Surrogate-model predictions

crystal  space group  case  theory  remark  result
zinc-blende CdTe  F-43m  P on Te's site next to interstitial F  ML-predicted DFT-HSE06  -  binding energy (positive if they attract) (P_Te(-1) + F_i(+1) → P_Te–F_i(0)) 0.89 eV
β-Si3N4  -  B–Mn complex (B_Si–Mn_Si)  surrogate DFT-HSE06  -  binding energy (positive if they attract) (B_Si(0) + Mn_Si(+1) → B_Si–Mn_Si(+1)) 0.41 eV
periclase (MgO)  -  Cu–Te complex (Cu_Mg–Te_O)  ML-DFT-HSE06  -  binding energy (positive if they attract) (Fermi level at the valence band's top) 0.54 eV
beta-Ga2O3  -  Nb–W complex (Nb_Ga–W_Ga)  ML-DFT-HSE06  -  binding energy (positive if they attract) (Fermi level at the conduction band's bottom) 0.16 eV
ordered Hf0.5Zr0.5O2  No. 7  As–C complex (As_O–C_Hf), alloy in an ordered configuration  surrogate DFT-HSE06  shallow levels aren't counted  transition level above valence band (+1/-1) 2.73 eV
zinc blende ZnTe  No. 216  interstitial I diffusion, 1+ charge state  surrogate DFT-r2SCAN  -  migration barrier 0.78 eV
2H-WS2  P63/mmc  C on S's site next to Ti on W's site  ML-estimated DFT-HSE06  -  binding energy (positive if they attract) (C_S(0) + Ti_W(0) → C_S–Ti_W(0)) 0.3 eV
rhombohedral LaAlO3  No. 167  C–In complex (C_Al–In_Al)  ML-DFT-HSE06  shallow levels aren't counted  transition level above valence band (-1/-2) 5.14 eV